Estimates, from a fitted model

For each compound: ML-estimated formation energy [eV/atom]; ML-estimated melting point [kelvin]; ML-estimated average volume per atom [Å³]; ML-estimated Debye temperature [K]
KGe$_{2}$: -0.20, 904, 27.3, 233
CsTl2BBr6: -1.1, 558, 34.3, 96.3
Ca$_{2}$PdO$_{4}$: -2.2, 1818, 12.34, 456
Rh$_{2}$Sn$_{5}$: -0.40, 1294, 20.6, 282
RbS$_{3}$: -0.63, 585, 28.0, 179
DyLa$_{3}$: -0.05, 1250, 35.2, 146
Rb$_{2}$NaAuCl$_{6}$ [Fm$\bar{3}$m]: -1.5, 688, 27.8, 164
Ag$_{3}$SbSe$_{3}$: -0.18, 744, 24.0, 116
Tb3YO6: -3.9, 2561, 15.17, 404
K3WN3 [Cc]: -0.54, 1042, 20.2, 253
Ca$_{3}$Ge$_{8}$: -0.38, 998, 21.3, 330
Rb$_{3}$GeI$_{5}$: -1.2, 756, 44.5, 113
CeAlNi4: -0.52, 1493, 14.19, 371
Cs$_{3}$H(MoO$_{4}$)$_{2}$: -2.1, 939, 20.0, 185
Pd6Si5: -0.57, 1291, 14.41, 328
Ca3BaO4: -3.2, 2534, 15.69, 482
Y$_{5}$Sn$_{24}$: -0.38, 847, 26.2, 204
CrSiNi$_{2}$ [Fm$\bar{3}$m]: -0.36, 1534, 11.46, 359
KCuIr$_{4}$: 0.06, 1658, 17.16, 267
Be2Tl2GeWO8: -2.1, 1204, 14.34, 293
Ge$_{2}$Se$_{3}$: -0.34, 790, 26.2, 171
YbAsI$_{6}$: -0.77, 630, 41.5, 105
TbH$_{3}$: -0.63, 1385, 9.78, 430
Li$_{2}$CoH$_{2}$F$_{6}$: -2.4, 664, 10.05, 412